Values estimated by a neural network for real and hypothetical materials:

RbSnBi (I-42d) / ML-r2SCAN meta-GGA / estimated gap slope with log volume 0.1 eV
ZrY2S5 (Pnma) / ML-r2SCAN meta-GGA / estimated gap slope with log volume 1.3 eV
RuSr3NaO6 (R-3c) / ML-r2SCAN meta-GGA / estimated gap slope with log volume 0.7 eV
Ti2ZrZn3N6 (C2/m) / ML-r2SCAN meta-GGA / estimated gap slope with log volume 0.7 eV
Fe2VNbTiO10 (P-42m) / ML-r2SCAN+U / estimated gap slope with log volume 0.0 eV
HfMn2S4 (P4122) / ML-r2SCAN meta-GGA / estimated gap slope with log volume 3.9 eV
ZnBa2B2S6 (C2/m) / ML-r2SCAN meta-GGA / estimated gap slope with log volume 1.3 eV
SiAs2O7 (P-1) / ML-r2SCAN meta-GGA / estimated gap slope with log volume -5.0 eV